# Learned estimates of DFT results for possibly hypothetical materials

## amorphous 46.1La<sub>2</sub>O<sub>3</sub>-27.8Al<sub>2</sub>O<sub>3</sub>-26.1SiO<sub>2</sub> (mol%)
ML-r2SCAN meta-GGA results
remark: a learned potential made the glass
energy of formation per atom: -3.4 eV per atom

## tetragonal Th<sub>5</sub>Ga<sub>16</sub>La<sub>8</sub>Sr<sub>3</sub>O<sub>48</sub> (space group #121), (1 0 1) facet
ML-r2SCAN meta-GGA results
surface energy σ: 1.2 J/m^2

## cubic ZrCoSbIn (space group #216)
ML-r2SCAN meta-GGA results
Drude plasma energy ħΩ_p: 2.9 eV

## C2/m Al2O3(100) on Cmc21 BaZnF4(110)
ML-r²SCAN+rVV10 with HSE06 band edges results
VBO (Al<sub>2</sub>O<sub>3</sub> relative to BaZnF<sub>4</sub>): 1.4 eV

## hexagonal Mo<sub>5</sub>Ni<sub>3</sub>N<sub>8</sub> (space group #194)
ML-r²SCANh results
predicted energy band gap: 0.2 eV

## PtSi/AlN(000-1) metal-semiconductor junction
ML-r2SCAN meta-GGA results
interface energy E<sub>int</sub>: 1.5 J/m^2

## monoclinic VSr<sub>7</sub>Si<sub>2</sub>N<sub>9</sub> (space group #11)
ML-r2SCAN meta-GGA results
clamped-ion dielectric permittivity ε(∞): 5.2

## IrS2 (space group Pnma), P on S's site
ML-DD-RSH-CAM results
remark: further charges may be stable
(0/-1) thermodynamic transition level above the valence band edge: 0.0 eV